Estimates for ideal, clean interfaces

GaN(11−20)–NiAl(110) interface by surrogate r2SCAN+rVV10 (remark: this method failed its lab check) => interfacial work of separation 1.63 J/m2
film of cubic Fe(111) on orthorhombic Sr2Si(100) by surrogate r2SCAN+rVV10 (remark: this method failed a lab check: work of separation) => interfacial work of separation 1.86 J/m2
film of hexagonal Ti2InN(0001) on monoclinic Ta2O5(100) by surrogate r2SCAN+rVV10 (remark: this method failed a lab check: work of separation) => interfacial work of separation 3.14 J/m2
Pm-3n W(100) on Fd-3m Ca2Ta2O7(100) by surrogate r2SCAN+rVV10 (remark: this method failed a lab check: work of separation) => interfacial work of separation 2.3 J/m2
film of trigonal Sb2Te(0001) on monoclinic NiWO4(120) by surrogate r2SCAN+rVV10 (remark: this method failed a lab check: work of separation) => interfacial work of separation 0.53 J/m2
film of cubic GaP(111)B on cubic LiI(111) by surrogate r2SCAN+rVV10 => interfacial work of separation 0.59 J/m2
Nb2O5(100)–Pt(001) interface by surrogate r2SCAN+rVV10 (remark: this method failed a lab check: a work of adhesion's change between two substrates) => interfacial work of separation 1.24 J/m2
P63/mmc MoSe2(0001) on Fm-3m BaF2(110) by surrogate r2SCAN+rVV10 => interfacial work of separation 0.26 J/m2